# Learned estimates of DFT results for known or invented materials (not first-principles results)

At the ML-r2SCAN with HSE06 band edges level, AlN(10-10) contacted by Lu5Si3 (remark: this method failed a lab check) shows an electron injection barrier of 2.33 eV.
According to ML-r2SCAN with HSE06 band edges, AlN(0001) contacted by YIn3 (remark: this method failed a lab check) has an electron injection barrier of 2.34 eV.
According to ML-r2SCAN with HSE06 band edges, β-Ga2O3(-201) contacted by ErAu (remark: this method failed a lab check; 4f levels left out) has an electron injection barrier of -0.29 eV.
According to ML-r2SCAN with HSE06 band edges, ZnS(001) contacted by BaSi6 (remark: this method failed a lab check) has an electron injection barrier of 0.95 eV.